Estimated by a model fitted to DFT

formula; system; method; migration barrier [eV]
monoclinic HfO2; migration of the Cr interstitial, q = +1; ML-predicted DFT-HSE06; 2.88
3C-SiC; vacancy-assisted diffusion of substitutional Ni on Si sites, q = 0; ML-DFT-r2SCAN; 4.69